The following values are all machine-learning estimates of the named functional's results, rather than calculations or measurements. Some random noise has been added.

The ML-predicted HSE06 functional places the neutral-pair binding energy for the S_i defect as a nearest neighbour of the Cr-on-Ge substitution in germanium at about 1.1 eV.
As for the Cr_i defect directly beside one Cu atom in place of a host Ge atom in rutile GeO2, the neutral-pair binding energy (positive when the pair is more stable than its separate neutral parts) with ML-predicted HSE06 comes out at 5.5 eV.
With ML-predicted r2SCAN+rVV10, the work of separation for the Cu(001)/ZrC(110) (rock salt structure) interface after the addition of 14.1 atoms/nm² of C (remark: this method has passed no lab check, and failed one on pairs that react) is 1.7 J/m2.
Q: What is the ML-predicted HSE06 pair dissociation energy (energy needed to split the neutral pair into isolated neutral defects) for the Pt-on-Si substitution and Sb occupying one Ge site side by side in SiGe? A: about 1.7 eV.
For one B atom in an interstitial position taken up by a single O vacancy in CeO2, ML-predicted HSE06 gives the neutral-state binding energy as -0.6 eV.
Turning to the first-neighbour pair formed by Re at a site normally held by Si and Ag at an interstitial site in SiGe, ordered as zinc blende (the real alloy is random), the ML-predicted HSE06 binding energy (neutral pair relative to its separate neutral parts, positive if bound) amounts to about 1.75 eV.
Entry for substitutional Be at the SiGe(001) face beneath a layer of MgY (remark: an idealized interface): ML-predicted r2SCAN dopant segregation energy (best interface site relative to the semiconductor interior, negative if the interface is preferred) = -1.47 eV.
Note on the Zr interstitial located at the SiGe(001)/Lu boundary (remark: an idealized interface): segregation energy (minimum dopant energy over interface sites minus its energy within the semiconductor) with ML-predicted r2SCAN is about -1.6 eV.
If you need the defect-pair binding energy (all species neutral, positive for attraction) for a single H atom replacing Ge in the first coordination shell of a single Sc interstitial in SiGe, ordered as zinc blende (the real alloy is random), ML-predicted HSE06 gives 3.0 eV.
Property: defect-pair binding energy; system: the 1NN complex of the Ti interstitial with the Al_N substitutional defect in Si2N2O (Cmc21) (remark: all defects neutral); ML-predicted HSE06 value: 3.56 eV.
Here the relaxed film-substrate work of separation for the Pd(111)-on-SrSnO3(001) (orthorhombic perovskite structure) interface carrying S at 0.21 monolayer coverage (remark: not checked against measurements) is given by ML-predicted r2SCAN as 0.6 J/m².
In this work, the relaxed work of adhesion for an overlayer of Li(110) on Si3N4(0001) (α-silicon nitride structure) with 3.9e14 atoms/cm² of Zr at the buried interface (remark: this method failed its lab check) at the ML-predicted r2SCAN+rVV10 level is 2.47 J/m².
The predicted relaxed film-substrate work of separation for the Rh(111)/LaScO3(001) (orthorhombic perovskite structure) boundary decorated with O at a dose of 4.3e14 cm^-2 (remark: not checked against measurements), using ML-predicted r2SCAN, is 1.3 J/m2.
For germanium containing an extra B atom between lattice sites and an interstitial W atom as nearest neighbours, we find the ML-predicted HSE06 pair stabilization energy (energy saved by combining two neutral defects into a neutral complex) to be about 2.1 eV.
For one Ni atom in an interstitial position at the interface that Si(001) forms with amorphous Sc0.8Y0.2O1.5 (remark: an idealized interface; a learned potential made the glass), ML-predicted r2SCAN gives the segregation energy per atom (most stable interface position minus a position inside the semiconductor) as 0.39 eV.
Result for one W atom in an interstitial position and S at a site normally held by Ge side by side in Ge, ML-predicted HSE06 level, neutral binding energy (referenced to the two isolated neutral defects, positive if pairing is favoured): 1.6 eV.
The table lists the ML-predicted HSE06 total binding energy (fully separated minus clustered, neutral charge states throughout) for a complex of one vacancy and one Te and two S on adjoining lattice sites in Si as 8.19 eV.
